Estimated by a model fitted to DFT

- HfSi<sub>2</sub>(101) covered by Na(110): ML-r2SCAN+rVV10 (remark: this method has passed no lab check, and failed one on pairs that react) work of separation 1.1 J/m^2
- NbSi<sub>2</sub>(10-10) on SrTiO<sub>3</sub>(100): ML-r2SCAN+rVV10 (remark: this method failed a lab check: work of separation) work of separation 2.1 J/m^2
- Pt(110) on LiBr(110): ML-r2SCAN+rVV10 (remark: this method failed a lab check: work of separation) work of separation 0.9 J/m^2
- WB(112) covered by CuAu(101): ML-r2SCAN+rVV10 (remark: this method has passed no lab check, and failed one on pairs that react) work of separation 3 J/m^2
- Pm-3m PrCd(111) on Pm-3m Cu3Au(111): ML-r2SCAN+rVV10 work of separation 2.4 J/m^2
- Sc<sub>2</sub>C(0001) on BaPdS<sub>2</sub>(110): ML-r2SCAN+rVV10 (remark: this method failed a lab check: work of separation) work of separation 3.2 J/m^2
- In(110) on PbSe(110): ML-r2SCAN+rVV10 (remark: this method failed a lab check: work of separation) work of separation 0.6 J/m^2
- Pm-3m PrCd(100) on P63/mmc MoSe2(0001): ML-r2SCAN+rVV10 (remark: this method failed a lab check: work of separation) work of separation 1.2 J/m^2
- Pd<sub>4</sub>S(110) on GaGeTe(0001): ML-r2SCAN+rVV10 (remark: this method failed a lab check: work of separation) work of separation 1.3 J/m^2
- K<sub>2</sub>Te(110) on SrTiO<sub>3</sub>(100): ML-r2SCAN+rVV10 work of separation 0.7 J/m^2
- Cu(110) on Ni<sub>3</sub>Se<sub>2</sub>(01-12): ML-r2SCAN+rVV10 work of separation 1.9 J/m^2
- Pt(110) on Au(100): ML-r2SCAN+rVV10 work of separation 3 J/m^2
- LuPd(111) on Y<sub>2</sub>C(0001): ML-r2SCAN+rVV10 work of separation 2.4 J/m^2
- HfB<sub>2</sub>(11-20) on PtSi(101): ML-r2SCAN+rVV10 work of separation 3.8 J/m^2
- I4/mmm Mn2Au(001) on Pm-3m LaAlO3(100): ML-r2SCAN+rVV10 (remark: this method failed a lab check: work of separation) work of separation 1.8 J/m^2
- Pnma PdGe(111) on P-3m1 PdTe2(0001): ML-r2SCAN+rVV10 work of separation 1.3 J/m^2
- P4/mmm NbIr(101) on Cmcm DyCl3(001): ML-r2SCAN+rVV10 (remark: this method failed a lab check: work of separation) work of separation 1 J/m^2
- P213 CoSi(110) on P63/mmc Nd(0001): ML-r2SCAN+rVV10 work of separation 3.1 J/m^2
- P-62m Pd2Si(0001) on R-3m Th3N4(0001): ML-r2SCAN+rVV10 (remark: this method failed a lab check: work of separation) work of separation 2.1 J/m^2
- P4/mmm NbRu(101) on Fddd TiGe2(010): ML-r2SCAN+rVV10 work of separation 3.3 J/m^2
- K(100) on LuMg(100): ML-r2SCAN+rVV10 work of separation 0.6 J/m^2
- YNi<sub>2</sub>(100) on HfSi<sub>2</sub>(010): ML-r2SCAN+rVV10 work of separation 4.3 J/m^2
- Tl(10-11) on Nb<sub>2</sub>GaC(0001): ML-r2SCAN+rVV10 work of separation 2.3 J/m^2
- Hf<sub>5</sub>Ge<sub>3</sub>(10-10) on β-Co(100): ML-r2SCAN+rVV10 work of separation 4.4 J/m^2
- Nb<sub>3</sub>Au(100) on LiC(011): ML-r2SCAN+rVV10 (remark: this method failed a lab check: work of separation) work of separation 1.9 J/m^2
- K(111) on Tb(10-11): ML-r2SCAN+rVV10 work of separation 0.5 J/m^2
- Pnma SrNbO3(010) on Fm-3m Pt(100): ML-r2SCAN+rVV10 work of separation 3.6 J/m^2
- Co<sub>2</sub>Si(001) on Sc<sub>2</sub>O<sub>3</sub>(110): ML-r2SCAN+rVV10 (remark: this method failed a lab check: work of separation) work of separation 2 J/m^2
- LaRu<sub>2</sub>(100) on TmMg(110): ML-r2SCAN+rVV10 work of separation 3.1 J/m^2
- hexagonal C(0001) on PdTe<sub>2</sub>(0001): ML-r2SCAN+rVV10 work of separation 0.3 J/m^2
- BaSnO<sub>3</sub>(100) on Li<sub>2</sub>S(111): ML-r2SCAN+rVV10 work of separation 1.2 J/m^2
- Co<sub>2</sub>AlSi<sub>2</sub>(0001) on Ta(110): ML-r2SCAN+rVV10 work of separation 4.5 J/m^2